Estimated by a model fitted to DFT

compound; case; functional; binding energy (positive if they attract) (between neutral defects) [eV]
monoclinic HfO2; substitutional Te on the O site next to Sn at a site normally held by Hf; ML-HSE06; 0.78